According to ML-HSE06, amorphous Ga7Si4Te70Se19 (remark: a learned potential made the glass) has a predicted gap without tail states of 1.32 eV.
According to ML-r²SCAN+rVV10, KTl$_{2}$InCl$_{6}$ (R-3) has an electron effective mass of 1.11 m_e.
According to ML-r²SCAN+rVV10, two-layer AgFeP$_{2}$Se$_{6}$ (remark: this method failed a lab check) has a work of separation of 0.270 J/m².
According to ML-r²SCAN+rVV10 with HSE06 band edges, Fd-3m MgAl2O4(110) on F-43m InSb(110) has a valence offset (film less substrate) of -3.83 eV.
According to ML-r²SCAN+rVV10, a-Al$_{0.64}$Si$_{0.26}$Hf$_{0.1}$O$_{1.68}$ (remark: a learned potential made the glass) has a density of 3.67 g/cm³.
According to ML-r2SCAN, Zr5Ge3 on CdTe(001) has an interface energy of 0.23 J/m².
At the ML-r²SCAN+rVV10 with HSE06 band edges level, ML MoSSe (Se side down)/HfSiS (remark: this method failed a lab check) shows an electron barrier of 1.17 eV.
At the ML-r2SCAN level, BaCuScSe$_{3}$ (P2$_{1}$/m) shows a shear modulus of 28.2 GPa.
At the ML-r²SCAN+U level, CrSbO$_{4}$ (chromium antimonate) (Pna2$_{1}$) (evaluated at temperature T = 300 K) shows an isotopically pure lattice thermal conductivity of 28.2 W/(m K).
According to ML-r2SCAN, crystalline RhTiN2 on amorphous Al2O3 (remark: a learned potential made the glass; this method failed a lab check) has an effective work function of 3.91 eV.
According to ML-r²SCAN and HSE06, KTlRuF$_{6}$ (I-4m2) has an electronic permittivity of 2.47.
At the ML-r²SCAN+rVV10 level, a-Ge$_{5}$Te$_{95}$ (remark: a learned potential made the glass) shows a density of 5.69 g/cm³.
According to ML-r²SCAN+rVV10, a dilute Mn solute in Bi (bismuth) (C2/m) has a heat of solution from its element of 0.73 eV.
At the ML-r²SCAN+rVV10 level, a-Si$_{0.44}$Sc$_{0.35}$Ti$_{0.21}$O$_{1.825}$ (remark: a learned potential made the glass) shows a density of 3.10 g/cm³.
At the ML-r²SCAN+rVV10 with HSE06 band edges level, ML MoSSe (Se side down)/Sn(101) (remark: this method failed a lab check) shows an electron barrier of 0.88 eV.
According to ML-r2SCAN, amorphous Co76Au14Y5P5 (remark: a learned potential made the glass) has a density of 9.93 g/cm³.
At the ML-r2SCAN level, the (12-31) surface of Ca2Mg12Pd7 (P-6) shows a surface energy of 0.96 J/m2.
At the ML model of a dielectric-dependent hybrid + spin-orbit coupling level, SrZrO3/Sr0.5Pb0.5HfO3 on SrSnO3(001) (remark: this method failed a lab check) shows a hole barrier from the first layer into the second of -1.28 eV.
According to ML-r2SCAN, Ti2In5 on 3C-SiC(110) has an interface energy of 2.06 J/m².
At the ML-HSE06 level, Ag$_\text{Mg}$ in AgMg$_{2}$AlTe$_{4}$ (I-42m) (remark: further charges may be stable) shows a transition level above valence band (+1/0) of 0.05 eV.
According to ML-r2SCAN, the (100) surface plane of Ga$_{4}$SnS$_{7}$ (Pmn2$_{1}$) has a surface energy of 0.35 J/m2.
According to ML-r2SCAN, BiO(NO3) (P-1) has an electronic permittivity of 4.04.
At the ML-r2SCAN level, the (100) surface of MgReAg3Pd2 (Cmce) shows a work function of 4.25 eV.
According to ML-r²SCAN+rVV10, ZnY$_{2}$Te$_{4}$ (P2/m) (remark: without LO-TO splitting) has a highest zone-center phonon of 202 cm-1.